# Values estimated by a neural network (not simulated directly)

## magnesium zinc mercury selenide (Mg2ZnHg3Se6) (No. 44)
ML-r²SCAN results
remark: without LO-TO splitting
top optical phonon: 293 cm⁻¹